To the reader: each result here is what a machine-learned model estimates the named functional would give, not a calculation or measurement. Some random noise has been added.

ML-estimated HSE06 | θ-Al2O3 with an interstitial Co atom sitting right next to Te on the O sublattice | pairing energy (isolated neutral defects minus neutral pair, positive if bound) | 0.1 eV
The predicted defect-defect binding energy for a vacancy on the O sublattice as a nearest neighbour of substitutional Ti on the Sc site in bixbyite Sc2O3 (remark: all defects neutral), using ML-estimated HSE06, is about -0.42 eV.
Our ML-estimated HSE06 estimate of the pair stabilization energy (energy saved by combining two neutral defects into a neutral complex) for H at a site normally held by S and the Br_S substitutional defect on neighbouring sites in bulk 2H-WS2 is 1.5 eV.
System: Zn substituting for Y adjacent to an empty Y lattice site in Y2O3 (remark: all defects neutral); functional: ML-estimated HSE06; pair binding energy: -1.0 eV.
At the ML-estimated HSE06 level, the binding energy (energy released when two neutral defects form a neutral pair) for interstitial Zn directly beside one P atom in place of a host F atom in CaF2 is 4.55 eV.
Question: For the Zr_i defect and a single Au atom replacing Ga in adjacent positions in the In0.5Ga0.5As, with In and Ga in alternate (001) planes (the real alloy is mostly random) lattice, what is the association energy (energy released on pairing, with all species neutral) in ML-estimated HSE06? Answer: about 1.99 eV.
The ML-estimated HSE06 result for the pairwise binding energy of the 1NN complex of the Se_O substitutional defect with the Pd-on-Al substitution in α-Al2O3 (remark: all defects neutral) is 2.30 eV.
The neutral-pair binding energy (positive when the pair is more stable than its separate neutral parts) obtained with ML-estimated HSE06 for a complex of a vacant O site and the Si_Hf substitutional defect at nearest-neighbour separation in HfZrO4 (Pc) is 1.05 eV.
As for Cd at a site normally held by B adjacent to a single Pd interstitial in bulk hexagonal BN, the pair binding energy (neutral charge states, negative if unbound) with ML-estimated HSE06 comes out at 5.3 eV.
The ML-estimated HSE06 number for the neutral-state binding energy of the first-neighbour pair formed by P at a site normally held by O and substitutional Sb on the O site in InGaZnO4 is 0.9 eV.
For the nearest-neighbour configuration of H at a site normally held by O and the Sr-on-Al substitution in θ-Al2O3, ML-estimated HSE06 gives the binding energy (energy released when two neutral defects form a neutral pair) as about 2.01 eV.
[ML-estimated HSE06] The pair binding strength (energy by which the neutral pair lies below its separate neutral constituents) for monolayer WS2 containing the Cr adatom and a single Li adatom as nearest neighbours is 0.8 eV.
Result for a pair of adjacent defects in La2O3 (P-3m1) comprising F at an interstitial site and one S atom in place of a host O atom (remark: all defects neutral), ML-estimated HSE06 level, pairwise binding energy: about 0.5 eV.
Next is one Ag atom in place of a host Al atom directly beside an interstitial F atom in θ-Al2O3, where ML-estimated HSE06 puts the pair binding energy (neutral charge states, negative if unbound) at 1.23 eV.
For the Cu interstitial with the Ta interstitial as its nearest neighbour in tetragonal SrTiO3, the ML-estimated HSE06 neutral-pair binding energy is 0.40 eV.
If ML-estimated HSE06 is used for the W-on-B substitution next to substitutional H on the N site in BN (F-43m), the resulting binding energy (drop in energy from two distant neutral defects to one neutral pair) is 2.6 eV.
